Neural-network predictions for materials that may not exist

- tetragonal TaVSe5 in P4/n: ML-r2SCAN+U bulk modulus 25.7 GPa
- Pt(110) contact to single-layer SnO: ML-r2SCAN+rVV10 with HSE06 band edges (remark: this method failed a lab check) electron barrier 2.16 eV
- tetragonal CoNi2Zn in I4mm: ML-r²SCAN plasma energy in r2SCAN 6.11 eV
- BaP10 in Cmc21, Te on P's site, in the growth that favours it most: ML-r2SCAN with HSE06 band edges (remark: further charges may be stable) formation energy with Fermi level in mid gap 0.96 eV
- Fm-3m Ag(111) deposited on R-3m NaErS2(10-14): ML-r2SCAN+rVV10 with HSE06 band edges (remark: this method failed a lab check; 4f levels left out) electron barrier 0.84 eV
- hexagonal ZrGaCo13Ni3 in P6_3/mmc: ML-r²SCAN energy of formation -0.04 eV per atom
- hexagonal HfNi5O6 in P-62m: ML-r²SCAN energy of formation -1.51 eV per atom
- Zr10GaSb6 in P-31m: ML-r²SCAN energy of formation -0.83 eV per atom
- a-Si39B25H24N12 (mass density 2.124 g cm⁻³): ML-r2SCAN+rVV10 (remark: a learned potential made the glass) formation energy -0.07 eV/atom
- NbGe2/F-terminated diamond(111) interface: ML-r2SCAN with HSE06 band edges (remark: this method failed a lab check) electron barrier 0.90 eV
- triclinic Na4P2Se6 in P-1, (100) surface: ML-r²SCAN surface energy 0.18 J/m²
- tetragonal Ti2Ni2In in P4/mbm, diffusion of interstitial titanium, path: the easiest: ML-r2SCAN on a learned potential's paths migration barrier 0.58 eV